# Values estimated by a neural network for materials that may not exist

Within ML-G0W0 with spin-orbit coupling, Rb2CaO2 [I4/mmm] is found to have a predicted band-gap energy of 4.30 eV.